1. ScIr3Ni4 (R-3m): ML-r²SCAN transport spin polarization Pt 12 %
2. Cu2Mn2InS6 (C2/m): ML-r²SCAN transport spin polarization Pt 100 %